Machine-learning estimates, not calculations

* AlN (aluminum nitride), Na(Al)-As(N): surrogate HSE06 hybrid DFT (remark: shallow levels aren't counted) (+2/+1) charge transition level above the VBM 1.67 eV
* MgO in Fm-3m, C on Mg's site next to interstitial Co: surrogate HSE06 hybrid DFT (remark: shallow levels aren't counted) (+4/+3) charge transition level above the VBM 2.02 eV
* 4H-SiC in P63mc, F on C's site next to S on C's site: estimated HSE06 hybrid DFT (remark: shallow levels aren't counted) (0/-1) charge transition level above the VBM 3.08 eV
* GaN (gallium nitride), Y(Ga)-F(N): ML-predicted HSE06 hybrid DFT (remark: shallow levels aren't counted) (+2/0) charge transition level above the VBM 2.54 eV